Neural-network predictions for known or invented materials.

compound	functional	remark	n-type Schottky barrier [eV]
La2Ni3 on AlGaN2(10-10)	ML-r2SCAN with HSE06 band edges	this method failed a lab check	1.94